tetragonal Yb3ZrSc11Zn12Cu3 (I4/mmm) was studied in ML-r²SCAN, where its average volume per atom equals 18.9 Å3/atom.